Machine-learned estimates follow: all values approximate what the named method would give, and none is a calculation or measurement. Some random noise has been added.

Modelling H on Ge's site next to interstitial Hf in zinc-blende SiGe (F-43m, an ordered alloy) with ML-estimated DFT-HSE06, one finds that the pair binding energy (energy released on pairing) for neutral pair from neutral constituents is about 2.86 eV.
The ML-estimated DFT-HSE06 value of the binding energy (neutral pair from neutral constituents, energy released on pairing) for a Cr interstitial adjacent to substitutional Cl in diamond (C) is 3.8 eV.
The table lists the ML-estimated DFT-HSE06 E<sub>bind</sub> for neutral defects (positive means attraction) for the Ca<sub>Mg</sub>-Fe<sub>i</sub> associate in MgO (magnesium monoxide) as 1.25 eV.
We consider an extra chromium atom between lattice sites in the interfacial region of Au₃Cu/Si(001) (remark: an idealized interface), for which the ML-estimated DFT-r2SCAN minimum segregation energy (interface minus semiconductor interior, at the most favourable site) is about -0.75 eV.
With the ML-estimated DFT-HSE06 functional, the binding energy (positive if they attract) (between neutral defects) for C(Ge)–Mg(Si) in zinc-blende Si0.5Ge0.5 (an ordered alloy) works out to 1.1 eV.
Property: relaxed separation work (lower of the values for leaving the impurity on the film or on the substrate); system: ScB₂(101̄1) (aluminium diboride type) covered first with hydrogen at a dose of 5.7e14 cm^-2 and then with Au(001) (remark: this method has passed no lab check, and failed one on pairs that react); ML-estimated r2SCAN+rVV10 value: 1.6 J m-2.
With exchange and correlation described by ML-estimated r2SCAN+rVV10, the relaxed separation work for the Al(001)/Mg-terminated KMgF₃(001) (cubic perovskite type) boundary decorated with manganese at an areal density of 6.4 nm^-2 (remark: this method failed a lab check: a work of adhesion's change between two substrates) is 0.8 J m-2.
For an interstitial fluorine atom held at a cluster of two Bi substituted next to a vacancy in α-Ge (remark: all defects neutral), the stepwise interstitial binding energy expected from ML-estimated DFT-HSE06 is 1.8 eV.
Method: ML-estimated DFT-HSE06; property: pair binding energy (positive = bound) for neutral pair from neutral constituents; structure: the C<sub>La</sub>–Ta<sub>i</sub> center in A-lanthanum oxide; value: 4.4 eV.
